Surrogate-model predictions

Compound & Symmetry & System & Functional & Migration barrier [eV] \\
\hline
hexagonal La₂O₃ & - & La-vacancy-assisted migration of La-site Cd, q = -3 & surrogate HSE06 & 1.56 \\
zinc-blende ZnSe & - & Mo hopping between interstitial positions, q = +2 & ML-predicted HSE06 & 1.03 \\
orthorhombic NiSi & - & Ni-vacancy-assisted migration of Ni-site F & ML-predicted r²SCAN & 1.97 \\
zinc-blende BAs & - & B-vacancy-assisted migration of B-site Cu, q = -1 & ML-estimated HSE06 & 3.45 \\
tetragonal ZrO₂ & - & Ni hopping between interstitial positions, q = 0 & ML-predicted r²SCAN & 1.37 \\
zinc-blende ZnS & - & Ge hopping between interstitial positions, q = +2 & ML-estimated r²SCAN & 0.89 \\
InP & F-43m & Mn migration by the interstitial mechanism, zinc-blende, charge +1 & estimated r²SCAN & 0.63 \\
YF3 & Pnma & S migration by the vacancy mechanism, orthorhombic, on F's site, paired with a vacancy of F, charge 0 & ML-estimated r²SCAN & 1.16 \\
3C-SiC & - & W hopping between interstitial positions, q = +4 & estimated HSE06 & 3.12 \\
ordered ferroelectric Hf₀.₅Zr₀.₅O₂ & - & Mn hopping between interstitial positions, q = +4 & ML-estimated r²SCAN & 2.49 \\
zinc-blende GaP & - & B hopping between interstitial positions, q = 0 & ML-r²SCAN & 0.92 \\
monoclinic HfO₂ & - & Mn hopping between interstitial positions, q = +1 & ML-predicted HSE06 & 3.08 \\